ML estimates for known or invented materials (not first-principles results):

Sc₆Pt₅(001) surface (Immm, orthorhombic) was studied in ML-r2SCAN meta-GGA, where its workfunction equals 3.13 eV.